Estimates from a network trained on simulations (not simulated directly):

When Ag$_{21}$Te$_8$Br$_3$F$_8$ (space group No. 1) is calculated with ML-r²SCAN with spin–orbit coupling, the r2SCAN gap with the coupling is 0.42 eV.

We ran ML-r²SCAN with spin–orbit coupling on Rb$_2$BeCl$_4$ (space group No. 11) and found that its r2SCAN gap with the coupling is 6.26 eV.

When LiTlH$_8$C$_2$O$_6$ (space group No. 62) is calculated with ML-r²SCAN with spin–orbit coupling, the r2SCAN gap with the coupling is 4.63 eV.

When K$_7$Tl$_3$Ga$_4$C$_4$O$_{14}$ (space group No. 72) is calculated with ML-r²SCAN with spin–orbit coupling, the r2SCAN gap with the coupling is 2.95 eV.

We ran ML-r²SCAN with spin–orbit coupling on C$_{14}$H$_{13}$ClO$_2$PdS (space group No. 2) and found that its r2SCAN gap with the coupling is 2.17 eV.

When Bi2(Se2O5)(SeO3) (space group P-1) is calculated with ML-r²SCAN with spin–orbit coupling, the r2SCAN gap with the coupling is 3.20 eV.

When AgAlBr4 (space group Pna21) is calculated with ML-r²SCAN with spin–orbit coupling, the r2SCAN gap with the coupling is 3.64 eV.

We ran ML-r²SCAN with spin–orbit coupling on (CH$_6$N$_3$)(LuI$_4$) (space group No. 160) and found that its r2SCAN gap with the coupling is 3.03 eV.

We ran ML-r²SCAN with spin–orbit coupling on K6CaBr8 (space group Fm-3m) and found that its r2SCAN gap with the coupling is 5.12 eV.

We ran ML-r²SCAN with spin–orbit coupling on NaPSe2 (space group P422) and found that its r2SCAN gap with the coupling is 1.68 eV.

We ran ML-r²SCAN with spin–orbit coupling on Ca$_2$HfF$_8$ (space group No. 119) and found that its r2SCAN gap with the coupling is 7.79 eV.

We ran ML-r²SCAN with spin–orbit coupling on Ba$_2$AgScO$_4$ (space group No. 123) and found that its r2SCAN gap with the coupling is 2.37 eV.

We ran ML-r²SCAN with spin–orbit coupling on Tl$_2$ZrBr$_2$F$_4$ (space group No. 12) and found that its r2SCAN gap with the coupling is 3.92 eV.

When BiAtCl$_2$ (space group No. 12) is calculated with ML-r²SCAN with spin–orbit coupling, the r2SCAN gap with the coupling is 1.19 eV.

When RaBaInSbO$_6$ (space group No. 216) is calculated with ML-r²SCAN with spin–orbit coupling, the r2SCAN gap with the coupling is 1.25 eV.

When Sr$_2$Pd(OH)$_6$ (space group No. 14) is calculated with ML-r²SCAN with spin–orbit coupling, the r2SCAN gap with the coupling is 2.50 eV.

We ran ML-r²SCAN with spin–orbit coupling on BaLaAgTe$_2$Se (space group No. 2) and found that its r2SCAN gap with the coupling is 1.17 eV.

We ran ML-r²SCAN with spin–orbit coupling on SnSc$_2$Te$_2$O$_2$ (space group No. 1) and found that its r2SCAN gap with the coupling is 0.49 eV.

When YBi$_3$Te$_6$ (space group No. 11) is calculated with ML-r²SCAN with spin–orbit coupling, the r2SCAN gap with the coupling is 0.16 eV.

When Rb2AgAuCl6 (space group I4/mmm) is calculated with ML-r²SCAN with spin–orbit coupling, the r2SCAN gap with the coupling is 0.41 eV.

When Pt$_2$ZrSe$_4$ (space group No. 88) is calculated with ML-r²SCAN with spin–orbit coupling, the r2SCAN gap with the coupling is 0.48 eV.

We ran ML-r²SCAN with spin–orbit coupling on In$_{11}$Sb$_3$O$_{24}$ (space group No. 1) and found that its r2SCAN gap with the coupling is 1.61 eV.

When CaLa2PtO5 (space group P-6m2) is calculated with ML-r²SCAN with spin–orbit coupling, the r2SCAN gap with the coupling is 2.19 eV.

When Cs4HfO4 (space group P-1) is calculated with ML-r²SCAN with spin–orbit coupling, the r2SCAN gap with the coupling is 3.40 eV.

When Lu2O2(TiO3) (space group Cmcm) is calculated with ML-r²SCAN with spin–orbit coupling, the r2SCAN gap with the coupling is 3.56 eV.

When Na$_3$TaSe$_3$Te (space group No. 160) is calculated with ML-r²SCAN with spin–orbit coupling, the r2SCAN gap with the coupling is 2.51 eV.

We ran ML-r²SCAN with spin–orbit coupling on ZnScBO$_4$ (space group No. 62) and found that its r2SCAN gap with the coupling is 4.26 eV.

When La$_7$GaAl$_8$O$_{24}$ (space group No. 221) is calculated with ML-r²SCAN with spin–orbit coupling, the r2SCAN gap with the coupling is 3.83 eV.

We ran ML-r²SCAN with spin–orbit coupling on CsHC$_6$BrF$_3$ (space group No. 14) and found that its r2SCAN gap with the coupling is 3.39 eV.

We ran ML-r²SCAN with spin–orbit coupling on Na$_3$La$_2$(BO$_3$)$_3$ (space group No. 2) and found that its r2SCAN gap with the coupling is 4.73 eV.

When Cs$_4$KLiB$_2$F$_{12}$ (space group No. 166) is calculated with ML-r²SCAN with spin–orbit coupling, the r2SCAN gap with the coupling is 7.79 eV.

We ran ML-r²SCAN with spin–orbit coupling on Rb$_6$YSeF$_7$ (space group No. 64) and found that its r2SCAN gap with the coupling is 2.93 eV.